Surrogate-model predictions

- film of Pt<sub>2</sub>Ge(10-10) on NiAs(10-10): ML-r2SCAN+rVV10 work of separation 2.07 J/m²
- Al(001)/tungsten carbide-type TaN(10−10): ML-r2SCAN+rVV10 (remark: this method has passed no lab check, and failed one on pairs that react) work of separation 2 J/m²
- Pm-3n V3Sb(100) on P-421c Pd4S(001): ML-r2SCAN+rVV10 work of separation 4.26 J/m²
- film of TiAl(001) on HfSi(110): ML-r2SCAN+rVV10 work of separation 3.53 J/m²
- film of Au(100) on Pd<sub>3</sub>Sn(111): ML-r2SCAN+rVV10 work of separation 2.56 J/m²
- P63/mmc Dy(0001) on P63/mmc Hf(10-11): ML-r2SCAN+rVV10 work of separation 2.91 J/m²
- film of Ge<sub>2</sub>Sb<sub>2</sub>Te<sub>5</sub>(0001) on ZnTe(111)B: ML-r2SCAN+rVV10 work of separation 0.33 J/m²
- film of SmRh(111) on NaBr(100): ML-r2SCAN+rVV10 (remark: this method failed a lab check: work of separation) work of separation 0.64 J/m²